Predictions of a model fitted to DFT for real and hypothetical materials.

Formula	Symmetry	Functional	Remark	Result
IrCuCr₃Sc₃La₂C₇	Pmmm	ML-r²SCAN, from the Fermi surface	-	average unscreened plasma frequency 2.18 eV
a-Y₀.₄Al₀.₃₁Si₀.₂₉O₁.₅₀₁N₀.₀₉₆	-	ML-r2SCAN meta-GGA	a learned potential made the glass	static relative permittivity ε_r 11.2
SiTeRu₂O₁₀	Pmn2₁	ML-r2SCAN meta-GGA	without LO-TO splitting	highest-frequency Γ mode without LO–TO splitting 957 1/cm
P4/nmm Ba2OTe(001) on Fm-3m CdO(100)	-	ML-r²SCAN+rVV10 with HSE06 band edges	-	valence band discontinuity ΔE_v (positive if higher in Ba₂OTe) 0.67 eV
MnSiSe₃	R3̄	ML-r2SCAN meta-GGA	-	effective hole mass 1.40 mₑ
In₆Co₈Cu₃Ca₂ (101̄1)	R3̄m	ML-r2SCAN meta-GGA	-	work function 3.59 eV
Y3Ga5PbO14	P321	ML-r2SCAN meta-GGA	-	effective hole mass 5.8 mₑ
MgBa₂Si₂S₇	P4̄2₁m	ML-r2SCAN meta-GGA	-	κ_L (avg., isotopically pure, 300 K, r2SCAN-BTE) 2.28 W m-1 K-1